Properties predicted by machine learning (not simulated directly):

The Ra self-interstitial (Ra_i) in RaHgSe2 in #26 (in the growth that favours it most) was studied in ML-r2SCAN+rVV10 with HSE06 band edges (remark: further charges may be stable), where its formation energy with the Fermi level at midgap equals 1.77 eV.
Within ML-r2SCAN+rVV10 with HSE06 band edges, Sn on In's site in NaMg2InS4 in Cm (in the growth that favours it most) (remark: further charges may be stable) is found to have a formation energy with the Fermi level at midgap of 0.20 eV.
Substitutional Sb on the S site (Sb_S) in ZnS in #160 (in the growth that favours it most) was studied in ML-r2SCAN with HSE06 band edges (remark: further charges may be stable), where its formation energy with the Fermi level at midgap equals 1.54 eV.
Within ML-r2SCAN with HSE06 band edges, substitutional N on the O site (N_O) in Li10Mg4O9 in #137 (in the growth that favours it most) (remark: further charges may be stable) is found to have a formation energy with the Fermi level at midgap of 1.85 eV.
Within ML-r2SCAN with HSE06 band edges, interstitial H in Sr2Ti3O8 in C2/m (in the growth that favours it most) (remark: further charges may be stable) is found to have a formation energy with the Fermi level at midgap of -0.14 eV.
Within ML-r2SCAN with HSE06 band edges, substitutional Cl on the O site (Cl_O) in CuNbO3 in #12 (in the growth that favours it most) (remark: further charges may be stable) is found to have a formation energy with the Fermi level at midgap of 1.33 eV.
Interstitial Li (Li_i) in Ba3Ga3NbSi2O14 in #150 was studied in an ML model of the study of a defect (r2SCAN, against HSE06's band edges, with one trapped carrier's self-interaction removed) (remark: further charges may be stable), where its defect formation energy for a midgap Fermi level, minimized over the allowed atomic chemical potentials equals -0.21 eV.
Within ML-r2SCAN+rVV10 with HSE06 band edges, a Te-on-Zn antisite (Te_Zn) in ZnTe (in the growth that favours it most) (remark: further charges may be stable) is found to have a formation energy with the Fermi level at midgap of 1.95 eV.
Within ML-r2SCAN+rVV10 with HSE06 band edges, Li on Cd's site in Cu2CdGeTeSe3 in Cm (in the growth that favours it most) (remark: further charges may be stable) is found to have a formation energy with the Fermi level at midgap of 0.16 eV.
Within ML-r2SCAN+rVV10 with HSE06 band edges, substitutional Pd on the Ag site (Pd_Ag) in Ag2CdSiTeSe3 in #8 (in the growth that favours it most) (remark: further charges may be stable) is found to have a formation energy with the Fermi level at midgap of 1.17 eV.
Cu on La's site in PbLaCuS3 in Pnma (in the growth that favours it most) was studied in ML-r2SCAN+rVV10 with HSE06 band edges (remark: further charges may be stable), where its formation energy with the Fermi level at midgap equals 0.69 eV.
A Si-site vacancy (V_Si) in LaSiBO5 in #144 (in the growth that favours it most) was studied in ML-r2SCAN with HSE06 band edges (remark: further charges may be stable), where its formation energy with the Fermi level at midgap equals 1.59 eV.
Substitutional Mg on the In site (Mg_In) in In6MoO12 in #148 was studied in an ML model of the study of a defect (r2SCAN, against HSE06's band edges) (remark: further charges may be stable), where its defect formation energy for a midgap Fermi level, minimized over the allowed atomic chemical potentials equals 1.28 eV.
Within ML-r2SCAN+rVV10 with HSE06 band edges, substitutional O on the As site (O_As) in ordered InAs0.5P0.5 in #160 (in the growth that favours it most) (remark: further charges may be stable) is found to have a formation energy with the Fermi level at midgap of 1.44 eV.
Al on Ti's site in ZnTiN2 in Pna21 was studied in an ML model of the study of a defect (r2SCAN, against HSE06's band edges) (remark: further charges may be stable), where its defect formation energy for a midgap Fermi level, minimized over the allowed atomic chemical potentials equals 0.50 eV.
Substitutional Cr on the vanadium site (Cr_V) in AgVO3 in #8 was studied in an ML model of the study of a defect (r2SCAN, against HSE06's band edges) (remark: further charges may be stable), where its defect formation energy for a midgap Fermi level, minimized over the allowed atomic chemical potentials equals 1.07 eV.